Estimates from a network trained on simulations for possibly hypothetical materials

| Crystal | Theory | Remark | Result |
|---|---|---|---|
| Se<sub>41</sub>As<sub>31</sub>Ge<sub>17</sub>S<sub>11</sub> glass | ML-r2SCAN with HSE06's shift | a learned potential made the glass; this method failed a lab check | estimated optical gap E<sub>opt</sub> from Tauc extrapolation 1.5 eV |
| junction between Cd<sub>0.875</sub>Hg<sub>0.125</sub>Te and Hg<sub>0.5</sub>Mg<sub>0.5</sub>S<sub>0.25</sub>Te<sub>0.75</sub>, (001) orientation, at the in-plane lattice constant of CdTe | ML-HSE06 with spin–orbit coupling | this method failed a lab check | valence-band offset (Hg<sub>0.125</sub>Cd<sub>0.875</sub>Te minus Hg<sub>0.5</sub>Mg<sub>0.5</sub>S<sub>0.25</sub>Te<sub>0.75</sub>) 0.2 eV |
| Sb<sub>78</sub>Y<sub>16</sub>S<sub>6</sub> glass | ML-r2SCAN+rVV10 | a learned potential made the glass | Young's modulus of elasticity 37 GPa |
| Sb<sub>43</sub>Te<sub>42</sub>Ga<sub>15</sub> glass | ML-r2SCAN+rVV10 | a learned potential made the glass | Young's modulus of elasticity 27 GPa |